# Predictions of a model fitted to DFT for possibly hypothetical materials (not calculations)

With ML-r2SCAN, we obtain for Nb6GaSn (Amm2) a shear modulus of 63 GPa.
With ML-r²SCAN+rVV10, we obtain for Re (0001)/HfSi (111) (FeB type) (remark: this method failed a lab check) a W_sep of 4.22 J/m2.
Calculations on BaTiO3/LaGaxSc1−xO3 (x = 0.25) on a (001) CaHfO3 substrate with an ML model of a dielectric-dependent hybrid + SOC (remark: this method failed a lab check) yield a valence band step from LaGa0.25Sc0.75O3 to BaTiO3 of 0.29 eV.
Calculations on BaRu(MoO4)2 (P21) with ML-r²SCAN+U yield a hole effective mass of 5.6 m_0.
With ML-r2SCAN, we obtain for V2Co2Pd (P4/mbm) a shear modulus of 100 GPa.
With ML-r²SCAN+rVV10 with HSE06 band edges, we obtain for WSe2 monolayer/V (110) (remark: this method failed a lab check) a Schottky barrier height for electrons of 0.82 eV.
Calculations on 51.9ZrO2·23La2O3·17Ta2O5·8.1Al2O3 glass with ML-r²SCAN+rVV10 (remark: a learned potential made the glass) yield an E_form of -3.53 eV/atom.
With ML-r²SCAN+rVV10, we obtain for the CuSb2Te4 homobilayer (remark: this method failed a lab check) a work of separation W_sep of 0.379 J/m2.